Properties predicted by machine learning (not simulated directly):

orthorhombic AuSn$_4$(010) with a CsCl-type HoRh(100) overlayer | ML-r2SCAN+rVV10 | contact potential: -0.2 eV
hexagonal TaSi$_2$(0001) with an inverse perovskite Ti$_3$AlN(110) overlayer | ML-r2SCAN+rVV10 | contact potential: -0.8 eV
hexagonal NbN(10$\bar{1}$0) with a body-centered cubic Na(110) overlayer | ML-r2SCAN+rVV10 | contact potential: -2.7 eV
fcc Cu(100) with a monoclinic TiO(001) overlayer, fit 3 | ML-r2SCAN+rVV10 | contact potential: -1.7 eV
tetragonal MoO$_2$(100) with a cubic ZrN(100) overlayer, fit 3 | ML-r2SCAN+rVV10 | contact potential: -3.5 eV
hexagonal Hf(0001) with a D019 Ti$_3$Al(10$\bar{1}$0) overlayer | ML-r2SCAN+rVV10 | contact potential: -0.8 eV
tetragonal FePt(101) with a bct In(001) overlayer | ML-r2SCAN+rVV10 | contact potential: -0.9 eV
orthorhombic Mo$_2$C(111) with a tetragonal Ba$_2$Nb$_5$O$_9$(001) overlayer | ML-r2SCAN+rVV10 | contact potential: -1.0 eV
cubic TiC(100) with an α-Ti$_3$SiC$_2$(0001) overlayer | ML-r2SCAN+rVV10 | contact potential: 0.3 eV
cubic VN(100) with a trigonal Sc$_2$C(0001) overlayer | ML-r2SCAN+rVV10 | contact potential: 0.5 eV
cubic ZrRh$_3$(100) with a pyrite CuS$_2$(100) overlayer | ML-r2SCAN+rVV10 | contact potential: 0.7 eV
tetragonal NbP(101) with a cubic LaNi$_2$(100) overlayer | ML-r2SCAN+rVV10 | contact potential: -1.5 eV
Pm-3m MgPd(110) on Ccce AuSn4(001) | ML-r2SCAN+rVV10 | contact potential: -0.1 eV
cubic YMg(100) with a tetragonal YSi$_2$(001) overlayer | ML-r2SCAN+rVV10 | contact potential: 1.6 eV
D0a Cu$_3$Al(100) with an α-Ti$_3$AlC$_2$(0001) overlayer | ML-r2SCAN+rVV10 | contact potential: -0.1 eV
pyrite-type PdAs$_2$(110) with a cubic Ir(100) overlayer | ML-r2SCAN+rVV10 | contact potential: 0.9 eV
monoclinic TaSe$_3$(001) with an orthorhombic Pd$_7$Se$_4$(100) overlayer | ML-r2SCAN+rVV10 | contact potential: -0.5 eV
orthorhombic perovskite SrNbO$_3$(010) with a cubic LaCd(100) overlayer | ML-r2SCAN+rVV10 | contact potential: 0.8 eV
tetragonal WB(001) with an orthorhombic PdSi(011) overlayer | ML-r2SCAN+rVV10 | contact potential: 0.2 eV
orthorhombic IrSi(011) with a tetragonal Sn(100) overlayer | ML-r2SCAN+rVV10 | contact potential: -0.9 eV
tetragonal TaP(101) with a B2 TbZn(111) overlayer, fit 4 | ML-r2SCAN+rVV10 | contact potential: -1.8 eV
orthorhombic BaAg$_2$(011) with a tetragonal NbAs(001) overlayer | ML-r2SCAN+rVV10 | contact potential: 2.0 eV
rhombohedral NiS(11$\bar{2}$0) with an orthorhombic Ir$_3$Si$_4$(100) overlayer | ML-r2SCAN+rVV10 | contact potential: -1.0 eV
Pm-3m VTc(110) on P42/n Nb3Si(110) | ML-r2SCAN+rVV10 | contact potential: 0.7 eV
trigonal PtSe$_2$(0001) with a monoclinic Ta$_2$Se$_3$(10$\bar{1}$) overlayer | ML-r2SCAN+rVV10 | contact potential: -0.3 eV
CrB-type NiB(010) with a hcp Er(0001) overlayer | ML-r2SCAN+rVV10 | contact potential: -1.7 eV
hexagonal Ru(0001) with a tetragonal Co$_2$B(110) overlayer, fit 3 | ML-r2SCAN+rVV10 | contact potential: -0.3 eV
monoclinic Ni$_3$Sn$_4$(20$\bar{1}$) with a cubic LuMg(110) overlayer | ML-r2SCAN+rVV10 | contact potential: -0.5 eV
body-centered cubic W(110) with a L12-ordered CuAu$_3$(111) overlayer, fit 3 | ML-r2SCAN+rVV10 | contact potential: 0.1 eV
monoclinic Hf$_2$Te(001) with a face-centered cubic Pt(111) overlayer | ML-r2SCAN+rVV10 | contact potential: 2.4 eV
Fd-3m LaMg2(111) on P4/mmm TiAlN2(001) [rock salt (100)] | ML-r2SCAN+rVV10 | contact potential: 1.7 eV
Pm-3m Ti3InN(111) on P63/mcm Zr5Si3(10-10) | ML-r2SCAN+rVV10 | contact potential: 0.9 eV